Estimated by a model fitted to DFT

With estimated HSE06, we obtain for the nearest-neighbour pair of the Fe_i defect and one Na atom in an interstitial position in monoclinic HfO2 a binding energy (positive if they attract) (Fe_i(+3) + Na_i(+1) → Fe_i–Na_i(+4)) of -0.49 eV.